# Approximate values from a learned model for materials that may not exist

[ML-r²SCAN+rVV10 with HSE06 band edges] rhombohedral ordered GeTe₀.₈₇₅Se₀.₁₂₅ (R3m), Te interstitial, in the growth environment that most promotes this defect (remark: further charges may be stable): defect formation energy E^f for a mid-gap Fermi level = 2.42 eV
[ML-r²SCAN+rVV10 with HSE06 band edges] Tl2PbThS4 (P2/m), S on Tl's site, in the growth that favours it most (remark: further charges may be stable): defect formation energy E^f for a mid-gap Fermi level = 0.59 eV